Estimated by a model fitted to DFT

P63/mmc CuScO2(10-10) on P-4m2 Ga2AsP(100) [zincblende (110)]; ML-r²SCAN+rVV10; work of separation: 0.53 J/m²
Pcca BiGaO3(100) on Pnna GeAsSe(001); ML-r²SCAN+rVV10; work of separation: 0.39 J/m²
TiO2-terminated SrTiO3(001)/Re(0001) interface; ML-r²SCAN+rVV10 (remark: this method failed a lab check: a work of adhesion's change between two substrates); work of separation: 1.74 J/m²
LiPd(10-10) (P-6m2) on SrF2(111) (Fm-3m); ML-r²SCAN+rVV10 (remark: this method failed a lab check: work of separation); work of separation: 0.64 J/m²
Pm-3m PaIr3(100) on P4/mbm V3B2(100); ML-r²SCAN+rVV10; work of separation: 6.86 J/m²
BaNiO3(10-10) (P63/mmc) on Ta2O5(100) (C2/c); ML-r²SCAN+rVV10; work of separation: 0.92 J/m²
RhTe(10-11) (P63/mmc) on NbIr3(110) (Pm-3m); ML-r²SCAN+rVV10; work of separation: 3.71 J/m²
YGa2(10-11) (P6/mmm) on BaCu2Se2(100) (Pnma); ML-r²SCAN+rVV10 (remark: this method failed a lab check: work of separation); work of separation: 2 J/m²
ZnIn2Te4(100) (I-4) on ZnAl2Te4(100) (I-4); ML-r²SCAN+rVV10; work of separation: 1.2 J/m²
Co2Si(001) (Pnma) on NbB(111) (Cmcm); ML-r²SCAN+rVV10; work of separation: 4.39 J/m²
TiRe(111) (Pm-3m) on Ni3Ge(111) (Pm-3m); ML-r²SCAN+rVV10; work of separation: 4.22 J/m²
YPo(100) (Fm-3m) on BaH2(011) (Pnma); ML-r²SCAN+rVV10 (remark: this method failed a lab check: work of separation); work of separation: 0.8 J/m²
Ta4AlC3(0001) (P63/mmc) on HfZrO4(001) (P-1) [baddeleyite (001)]; ML-r²SCAN+rVV10 (remark: this method failed a lab check: work of separation); work of separation: 2.61 J/m²
Ca(100) (Fm-3m) on VB(001) (Cmcm); ML-r²SCAN+rVV10; work of separation: 2.32 J/m²
LaMg2(100) (Fd-3m) on AuZn(110) (Pm-3m); ML-r²SCAN+rVV10; work of separation: 2.46 J/m²
MoS2(0001) (P63/mmc) on CdS(0001)A (P63mc); ML-r²SCAN+rVV10; work of separation: 0.28 J/m²